Estimates for ideal, clean interfaces

Calculations on LiF(100) [Fm3̄m] on InGaAs₂(001) [P4̄m2] [zincblende (100)] with estimated r2SCAN+rVV10 yield an ideal work of separation of 0.34 J/m². Calculations on P-3m1 SrZn2P2(10-11) on I4/mmm Ca4P2O(110) with estimated r2SCAN+rVV10 yield an ideal work of separation of 1 J/m². With estimated r2SCAN+rVV10, we obtain for PdS₂(001) [Pbca] on InS(100) [Pnnm] an ideal work of separation of 0.2 J/m². With estimated r2SCAN+rVV10, we obtain for V(110) [Im3̄m] on RbN₃(001) [I4/mcm] (remark: this method failed a lab check: work of separation) an ideal work of separation of 2.58 J/m². Calculations on SrTl(110) [Pm3̄m] on La₂O₃(110) [Ia3̄] with estimated r2SCAN+rVV10 (remark: this method failed a lab check: work of separation) yield an ideal work of separation of 1.18 J/m². Calculations on TiIr₃(100) [Pm3̄m] on Mo₂B(001) [I4/mcm] with estimated r2SCAN+rVV10 yield an ideal work of separation of 6.72 J/m². With estimated r2SCAN+rVV10, we obtain for YSi(001) [Cmcm] on FePt(001) [P4/mmm] an ideal work of separation of 3.52 J/m². With estimated r2SCAN+rVV10, we obtain for GeSe(100) [Pnma] on Sm₂O₂S(0001) [P3̄m1] an ideal work of separation of 0.49 J/m². With estimated r2SCAN+rVV10, we obtain for K(100) [Im3̄m] on ScB₁₂(110) [Fm3̄m] an ideal work of separation of 1.48 J/m². With estimated r2SCAN+rVV10, we obtain for In(001) [I4/mmm] on BaMoO₃(100) [Pm3̄m] an ideal work of separation of 1.11 J/m². With estimated r2SCAN+rVV10, we obtain for SrPd₂(100) [Fd3̄m] on LaMg₂(100) [Fd3̄m] an ideal work of separation of 2.48 J/m². With estimated r2SCAN+rVV10, we obtain for P-6m2 NbN(10-10) on Fm-3m K2SiF6(111) (remark: this method failed a lab check: work of separation) an ideal work of separation of 0.31 J/m². With estimated r2SCAN+rVV10, we obtain for YNiSb(110) [F4̄3m] on Ca₄As₂O(001) [I4/mmm] an ideal work of separation of 1.01 J/m². Calculations on Zr(0001) [P6₃/mmc] on ZnGa₂Te₄(100) [I4̄] with estimated r2SCAN+rVV10 (remark: this method failed a lab check: work of separation) yield an ideal work of separation of 1.85 J/m². Calculations on ZrRh₃(110) [Pm3̄m] on Al₂O₃(100) [C2/m] with estimated r2SCAN+rVV10 (remark: this method failed a lab check: work of separation) yield an ideal work of separation of 1.31 J/m². Calculations on I4/mmm NbGa3(001) on Fm-3m Ni(111) with estimated r2SCAN+rVV10 yield an ideal work of separation of 3.86 J/m². With estimated r2SCAN+rVV10, we obtain for P63/mmc Ta2GaC(0001) on R-3m RbHoO2(10-11) (remark: this method failed a lab check: work of separation) an ideal work of separation of 0.79 J/m². With estimated r2SCAN+rVV10, we obtain for Zn(0001) [P6₃/mmc] on BaAg₅(0001) [P6/mmm] an ideal work of separation of 1.64 J/m². With estimated r2SCAN+rVV10, we obtain for Sb(0001) [R3̄m] on PdCu₃(100) [Pm3̄m] an ideal work of separation of 1.66 J/m². Calculations on the Ta-terminated Ta₂AlC(0001)–La(001) interface with estimated r2SCAN+rVV10 (remark: this method has passed no lab check, and failed one on pairs that react) yield an ideal work of separation of 2.9 J/m². Calculations on NbN(100) [Fm3̄m] on BaAg₂(011) [Imma] with estimated r2SCAN+rVV10 yield an ideal work of separation of 1.07 J/m². Calculations on MgAu(111) [Pm3̄m] on Nb(110) [Im3̄m] with estimated r2SCAN+rVV10 yield an ideal work of separation of 2.93 J/m². Calculations on Hf₃Te₂(001) [I4/mmm] on NbPd₃(001) [I4/mmm] with estimated r2SCAN+rVV10 yield an ideal work of separation of 1.48 J/m². Calculations on the VSi₂(112̄1)–Au(001) interface with estimated r2SCAN+rVV10 (remark: this method has passed no lab check, and failed one on pairs that react) yield an ideal work of separation of 2.72 J/m². With estimated r2SCAN+rVV10, we obtain for LaMg(110) [Pm3̄m] on Bi₂Al₄O₉(010) [Pbam] (remark: this method failed a lab check: work of separation) an ideal work of separation of 2.74 J/m². With estimated r2SCAN+rVV10, we obtain for Sb₂S₃(100) [Pnma] on GdTaO₄(001) [P2/c] an ideal work of separation of 0.37 J/m². With estimated r2SCAN+rVV10, we obtain for Li₃Sb(100) [Fm3̄m] on Ba₂PCl(101̄4) [R3̄m] an ideal work of separation of 0.96 J/m². With estimated r2SCAN+rVV10, we obtain for P63mc BeO(10-10) on I4/mmm BaO2(110) an ideal work of separation of 0.84 J/m². With estimated r2SCAN+rVV10, we obtain for CuGaS₂(110) [I4̄2d] on CsAu(110) [Pm3̄m] an ideal work of separation of 0.72 J/m². Calculations on InGaSb₂(001) [P4̄m2] [zincblende (100)] on Ca₄Al₆O₁₃(100) [I4̄3m] with estimated r2SCAN+rVV10 yield an ideal work of separation of 0.81 J/m². Calculations on FeAs₂(010) [Pnnm] on CuInSe₂(103) [I4̄2d] with estimated r2SCAN+rVV10 yield an ideal work of separation of 0.91 J/m². With estimated r2SCAN+rVV10, we obtain for V₃Sb(100) [Pm3̄n] on ThGe(100) [Fm3̄m] an ideal work of separation of 2.35 J/m².